Machine-learning estimates, not calculations

Formula; Functional; Remark; Result
Au(001)/C40-type TaSi2(11−21); estimated r²SCAN+rVV10; this method has passed no lab check, and failed one on pairs that react; work of separation (WoS) 2.76 J/m^2
CrO2(100) [P42/mnm]/GeSb2Te4(0001) [R-3m] interface; estimated r²SCAN+rVV10; this method failed a lab check: work of separation; work of interfacial separation 0.59 J/m^2
ScNiBi(110) [F-43m]/ScNiSb(110) [F-43m] interface; estimated r²SCAN+rVV10; -; work of interfacial separation 3.23 J/m^2
Ho(0001) [P63/mmc]/BaMoO3(111) [Pm-3m] interface; estimated r²SCAN+rVV10; -; work of interfacial separation 3.16 J/m^2